Estimates for ideal, clean interfaces

| crystal | theory | remark | work of separation [J/m²] |
|---|---|---|---|
| Fm-3m Ni(111) on Cc Cu2SiSe3(010) | estimated r²SCAN+rVV10 | this method failed a lab check: work of separation | 2.21 |
| film of Ba₂Nb₅O₉(001) on MgGeP₂(001) | estimated r²SCAN+rVV10 | this method failed a lab check: work of separation | 1.23 |
| film of K(100) on GaP(110) | estimated r²SCAN+rVV10 | this method failed a lab check: work of separation | 0.84 |
| film of Ga₄GeO₈(201̄) on BaZrO₃(100) | estimated r²SCAN+rVV10 | - | 0.71 |
| Ti(0001) on top of WB(110) | estimated r²SCAN+rVV10 | this method has passed no lab check, and failed one on pairs that react | 5.14 |
| film of Ti₂Se(100) on TmAu(100) | estimated r²SCAN+rVV10 | - | 2.99 |
| Cd(0001) on top of VC(110) | estimated r²SCAN+rVV10 | this method has passed no lab check, and failed one on pairs that react | 2.07 |
| film of Fe(110) on YMg(100) | estimated r²SCAN+rVV10 | - | 3.12 |
| film of IrO₂(101) on Ni₃S₂(101̄1) | estimated r²SCAN+rVV10 | - | 1.36 |
| Ni(111) on top of Nb-ended Nb₂AlC(0001) | estimated r²SCAN+rVV10 | this method has passed no lab check, and failed one on pairs that react | 5.39 |
| Cd(0001) on top of rutile-structured TiO₂(101) | estimated r²SCAN+rVV10 | this method failed a lab check: a work of adhesion's change between two substrates | 0.58 |
| Pm-3m Pd3Sn(100) on Fm-3m BaS(100) | estimated r²SCAN+rVV10 | this method failed a lab check: work of separation | 1.37 |
| film of cubic C(111) on Cs₂TeBr₆(111) | estimated r²SCAN+rVV10 | - | 0.23 |
| film of TmOI(001) on Gd₃NbO₇(010) | estimated r²SCAN+rVV10 | - | 0.43 |
| film of YRh₂(111) on Ti(101̄0) | estimated r²SCAN+rVV10 | - | 4.55 |
| Pm-3m NiAl(111) on P6/mmm ThIr5(0001) | estimated r²SCAN+rVV10 | - | 5 |
| film of WN(101̄0) on V(100) | estimated r²SCAN+rVV10 | - | 5.1 |
| film of BaMoO₃(100) on Pt₂Si(112) | estimated r²SCAN+rVV10 | - | 1.78 |
| film of ScAl₃(110) on RbPrSe₂(101̄1) | estimated r²SCAN+rVV10 | this method failed a lab check: work of separation | 0.68 |
| film of Fe(100) on SnF₄(001) | estimated r²SCAN+rVV10 | this method failed a lab check: work of separation | 0.49 |
| film of Pd₃S(111) on SrS₂(100) | estimated r²SCAN+rVV10 | this method failed a lab check: work of separation | 1.56 |
| film of ScAl₃C₃(0001) on hexagonal GaN(0001)A | estimated r²SCAN+rVV10 | - | 3.71 |
| film of cubic CdS(110) on CaMg₂Bi₂(0001) | estimated r²SCAN+rVV10 | - | 0.87 |
| film of YGa₂(101̄1) on MnAs(101̄0) | estimated r²SCAN+rVV10 | - | 1.62 |